Surrogate-model predictions

Formula	Symmetry	System	Method	Result
zircon-type ZrSiO4	-	vacancy–Cl complex (V_Zr–Cl_O)	estimated HSE06	pair binding energy (positive = bound) for neutral defects 7.09 eV
m-HfO2	-	N–F complex (N_i–F_i)	ML-HSE06	pair binding energy (positive = bound) for F_i (q = -1) + N_i (q = -1) ⇌ (F_i-N_i) (q = -2) 0.18 eV
C	Fd-3m	Ni–H complex (Ni_i–H_i)	surrogate HSE06	pair binding energy (positive = bound) for H_i (q = 0) + Ni_i (q = +1) ⇌ (H_i-Ni_i) (q = +1) 1.19 eV
HfSiO4	I4_1/amd	Ti–Ga complex (Ti_Hf–Ga_Si)	ML-estimated HSE06	pair binding energy (positive = bound) for Ga_Si (q = 0) + Ti_Hf (q = 0) ⇌ (Ga_Si-Ti_Hf) (q = 0) 0.33 eV
InGaZnO4	P2/m	Re–Ca complex (Re_In–Ca_In), an ordered alloy	ML-HSE06	pair binding energy (positive = bound) for Ca_In (q = -1) + Re_In (q = +3) ⇌ (Ca_In-Re_In) (q = +2) 1.16 eV
HfZrO4	Pc	Sr on Hf's site next to W on Zr's site, an ordered alloy	ML-predicted HSE06	pair binding energy (positive = bound) for Sr_Hf (q = -2) + W_Zr (q = +2) ⇌ (Sr_Hf-W_Zr) (q = 0) 0.99 eV
α-Al2O3	R-3c	Li–Cl complex (Li_Al–Cl_O)	ML-HSE06	pair binding energy (positive = bound) for Cl_O (q = +1) + Li_Al (q = +1) ⇌ (Cl_O-Li_Al) (q = +2) 1.43 eV
w-AlN	-	Li–As complex (Li_Al–As_Al)	ML-HSE06	pair binding energy (positive = bound) for Fermi energy at mid-gap 2.36 eV
ZB InP	-	Zr–Na complex (Zr_In–Na_In)	estimated HSE06	pair binding energy (positive = bound) for Na_In (q = -2) + Zr_In (q = +1) ⇌ (Na_In-Zr_In) (q = -1) 0.64 eV
diamond cubic Si	Fd-3m	B on Si's site next to Ti on Si's site	ML-predicted HSE06	pair binding energy (positive = bound) for Fermi energy at the valence band edge 0.15 eV
rutile SnO2	-	Zr–Ca complex (Zr_Sn–Ca_Sn)	ML-predicted HSE06	pair binding energy (positive = bound) for Ca_Sn (q = +1) + Zr_Sn (q = 0) ⇌ (Ca_Sn-Zr_Sn) (q = +1) 0.66 eV
4H-SiC	-	N–B complex (N_i–B_C)	surrogate HSE06	pair binding energy (positive = bound) for B_C (q = -1) + N_i (q = +1) ⇌ (B_C-N_i) (q = 0) 1.85 eV